Machine-learning estimates, not calculations

We ran estimated HSE06 on a complex of an Al-for-Si substitution and an Al-for-Si substitution in 4H-silicon carbide (remark: shallow levels aren't counted) and found that its transition level ε(0/-) measured from the VBM is 0.25 eV.